Estimates, from a fitted model

Columns: ML-estimated Debye temperature Θ_D [K]; ML-estimated hardness [GPa]; ML-estimated volume per atom [Å³]; ML-estimated melting point [K]; ML-estimated highest phonon frequency [cm⁻¹]
Pm-3m Pd2.852Au0.187Sc0.033Sn0.928: 281 3.27 15.88 1509 220
Bi₀.₉₃Sb₀.₀₇: 121 0.211 34.7 552 110
GeAg₂N: 229 2.91 15.44 898 520
Zn₃Cr₂(SiO₄)₃: 628 13.1 10.00 1869 950
Ce₂B₂Sb₂₄Os₈Au: 264 5.2 22.4 1412 360
LaScCuGePd: 261 5.01 20.1 1422 230
Sr₂Mn₂CuP₂O₂ (I4/mmm, No. 139): 311 5.9 16.17 1588 490
Rb₀.₈₈Nb₃O₀.₁₉N₃.₈₁: 450 16.0 12.90 2274 710
CoOsC₂ClO₁₃: 243 2.42 16.19 544 1700
WTaTi: 304 5.7 17.06 2502 280
Mn2.5Fe0.35Si0.5P0.65: 474 8.6 12.16 1461 470
Ti₄TeIr₂: 305 7.9 16.76 1972 330
Ta3Ga: 243 9.2 17.20 2208 220
LaFe₂: 223 3.29 18.41 1260 240
In₂F: 172 1.35 21.4 583 210
Nb2IrC: 377 9.5 13.73 2456 600
Fe0.89Co0.11Sb2S4: 241 1.43 21.7 912 360
Tl₄Fe₄Br₁₂Cl₃: 124 0.69 31.0 561 300
Rb₂Sr₅O₈: 344 3.22 17.41 1745 500
Gd₄Rh₇Al₆: 273 5.5 17.85 1707 330
Hf0.67Zr0.33: 239 2.22 22.7 2151 140
CsRb2NiO2: 165 1.95 25.2 961 540
Mg₃Cr₂Ga₁₈ (Fd3̄m, No. 227): 279 3.70 17.42 732 280
La₃Nb₃O₁₁: 370 5.7 13.85 1988 800
Lu₀.₈₇Sc₀.₁₃SiMn: 349 7.8 17.46 1738 360
TaVPd: 303 5.2 15.42 1896 300
PdTe0.97Bi0.03: 205 2.27 21.3 1134 170
DyHo2Ag3Ge3: 303 3.74 20.2 1686 220
Ni₁₅Ir₂S₁₅: 371 3.08 14.11 1353 380
LiSe₂ (Pa3̄, No. 205): 254 1.85 20.8 768 310
NaNiAs: 257 3.00 18.18 1096 270
PdPtSe₂ (P6₃/mmc, No. 194): 196 2.22 19.17 1211 250